## B16Ir9Rh3Sc8Ta12 [Cm]
ML-DFT-r2SCAN results
Drude plasma energy ħΩ_p: 2.25 eV

## In2Ir2Mg [Immm]
ML-DFT-r2SCAN results
Drude plasma energy ħΩ_p: 5.35 eV

## Si4TaTi [Amm2]
ML-r2SCAN, from the Fermi surface results
mean plasma energy ħω_p: 3.57 eV

## TiSn2Zn3 [P4mm]
ML-DFT-r2SCAN results
Drude plasma energy ħΩ_p: 4.05 eV

## Al4IrLa2Rh [Amm2]
ML-DFT-r2SCAN results
Drude plasma energy ħΩ_p: 3.54 eV

## FNiO5Th4 [P4/mmm]
ML-DFT-r2SCAN results
Drude plasma energy ħΩ_p: 3.16 eV

## In2SnSr5 [I4/mcm]
ML-DFT-r2SCAN results
Drude plasma energy ħΩ_p: 1.79 eV

## Ti3Pd5 [P4/mmm]
ML-DFT-r2SCAN results
Drude plasma energy ħΩ_p: 3.48 eV